Every entry in this file is a machine-learned estimate of what the listed functional would return, not a calculated or measured result. Some random noise has been added.

Next is Sn at a site normally held by Te as a nearest neighbour of an extra Ru atom on the monolayer in 1L-MoTe$_{2}$, where estimated HSE puts the pair binding energy (energy of the isolated neutral defects minus that of the neutral pair) at 1.57 eV.
For a system consisting of TiN(001) on ε-TaN-structured TaN(10$\bar{1}$1) with S at 0.28 monolayer coverage between them (remark: this method has passed no lab check, and failed one on pairs that react), the estimated r²SCAN+rVV10 work of separation (relaxed separated slabs minus the joined interface, per unit area, with the impurity on its preferred side) is about 0.9 J/m².
Applied to an overlayer of Ag(111) on Ni$_{2}$B(112) with F at a dose of 4.2e14 cm^-2 at the buried interface (remark: not checked against measurements), estimated r²SCAN gives the impurity-modified work of separation as 1.2 J/m².
The short answer is that the estimated r²SCAN+rVV10 work of separation (relaxed, with the impurity staying on whichever surface gives the lower energy) for the Ni(001)/RuO$_{2}$(110) boundary decorated with Cl at 0.69 monolayer coverage (remark: this method has passed no lab check, and failed one on pairs that react) is 0.6 J/m².
With exchange and correlation described by estimated r²SCAN+rVV10, the relaxed separation energy per unit area for LaPO$_{4}$(010) coated with W(110), with Mg at a dose of 4.6e14 cm^-2 at the boundary (remark: this method failed a lab check: a work of adhesion's change between two substrates) is 1.3 J/m².
The estimated HSE prediction for the binding energy of the complex (positive = bound) for neutral defects of P on N's site next to interstitial Cu in h-BN (P63/mmc) is 1.0 eV.
The relaxed adhesion energy (work per area to split the interface, minimized over which surface keeps the impurity) that estimated r²SCAN+rVV10 assigns to the Zn(0001)/LaScO$_{3}$(100) junction incorporating 8.0 atoms of F per square nanometre (remark: this method failed a lab check: a work of adhesion's change between two substrates) is 1.83 J/m².
The short answer is that the estimated HSE neutral-pair binding energy (positive when the pair is more stable than its separate neutral parts) for Ge occupying one W site and a single O adatom in adjacent positions in the 1L-WSe$_{2}$ lattice is 1.2 eV.
Applied to Mo on Ge's site next to interstitial Al in diamond-cubic Ge (Fd-3m), estimated HSE gives the Eb (isolated defects minus complex) for neutral defects as 2.2 eV.
Applied to Cu on W's site next to Pd on W's site in 2H-WS2 (P63/mmc), estimated HSE gives the binding energy (positive if they attract) (between neutral defects) as about 0.6 eV.
When a layer of Mo(110) on a substrate of rock salt-structured TaN(001) with 10.4 Ti atoms per square nanometre sandwiched between them (remark: not checked against measurements) is treated with estimated r²SCAN, the work of adhesion (energy per area to part the interface into relaxed surfaces, leaving the impurity where the energy is lower) is 3.5 J/m².
This section concerns the interface between Ru(0001) and baddeleyite-structured HfO$_{2}$(111) containing 4.1e14 O atoms per square centimetre (remark: this method failed a lab check: a work of adhesion's change between two substrates), whose separation energy per unit area (after relaxation, impurity kept on the side that minimizes the energy) in estimated r²SCAN+rVV10 is 1.44 J/m².
For the work of separation (relaxed separated slabs minus the joined interface, per unit area, with the impurity on its preferred side) of an interface holding O at 5.1 atoms per nm² between Pb(111) and MgF$_{2}$(110) (remark: this method failed a lab check: a work of adhesion's change between two substrates), estimated r²SCAN+rVV10 yields about 0.6 J/m².
